# ML estimates for materials that may not exist

Q: What does ML-r2SCAN+rVV10 give for the rhombohedral Al₂O₃(011̄2)/rhombohedral MgCN₂(011̄2) interface?
A: The dipole potential step across the interface is 0.66 eV.

Q: What does ML-r2SCAN+rVV10 give for the hexagonal MgTe(101̄0)/tetragonal AgInS₂(103) interface?
A: The dipole potential step across the interface is -0.25 eV.

Q: What does ML-r2SCAN+rVV10 give for C2/m In2Ge2O7(111) on Pnma CaSnO3(010)?
A: The dipole potential step across the interface is 0.29 eV.

Task: estimate the ML-r2SCAN+rVV10 result for the antiperovskite K₃OI(110)/cubic HfO₂(111) interface.
Answer: dipole potential step across the interface -1.14 eV

Q: What does ML-r2SCAN+rVV10 give for the hexagonal BeO(101̄0)/orthorhombic SrBi₂Ta₂O₉(100) interface?
A: The dipole potential step across the interface is -0.33 eV.

Task: estimate the ML-r2SCAN+rVV10 result for the B2 YAg(110)/orthorhombic Sr₂SnS₄(100) interface.
Answer: dipole potential step across the interface 0.72 eV

Task: estimate the ML-r2SCAN+rVV10 result for the cubic PbTe(100)/rosiaite-type PbSb₂O₆(101̄1) interface.
Answer: dipole potential step across the interface -0.62 eV

Q: What does ML-r2SCAN+rVV10 give for P-3m1 MgBr2(0001) on F-43m CdSe(110)?
A: The dipole potential step across the interface is -0.12 eV.

Task: estimate the ML-r2SCAN+rVV10 result for the cubic BeSe(110)/orthorhombic Sb₂Se₃(101) interface.
Answer: dipole potential step across the interface 0.40 eV

Q: What does ML-r2SCAN+rVV10 give for the hexagonal MoSe₂(0001)/orthorhombic YCuS₂(100) interface?
A: The dipole potential step across the interface is -0.08 eV.

Q: What does ML-r2SCAN+rVV10 give for the hexagonal Nb₃S₄(101̄0)/cubic BaSnO₃(100) interface, lattice match 2?
A: The dipole potential step across the interface is -0.13 eV.

Q: What does ML-r2SCAN+rVV10 give for the tetragonal AlInAs₂(100) [zincblende (110)]/tetragonal AgAlS₂(101) interface?
A: The dipole potential step across the interface is -0.25 eV.

Q: What does ML-r2SCAN+rVV10 give for the cubic Cu₃VS₄(110)/tetragonal CuInS₂(110) interface?
A: The dipole potential step across the interface is -0.45 eV.

Q: What does ML-r2SCAN+rVV10 give for the orthorhombic SrZrO₃(010)/cubic RuSi(100) interface?
A: The dipole potential step across the interface is -1.31 eV.

Q: What does ML-r2SCAN+rVV10 give for Fddd RuAl2(111) on P-4m2 HgCdTe2(100) [zincblende (110)]?
A: The dipole potential step across the interface is 0.01 eV.

Task: estimate the ML-r2SCAN+rVV10 result for the fcc Au(110)/orthorhombic InPO₄(112) interface.
Answer: dipole potential step across the interface -1.26 eV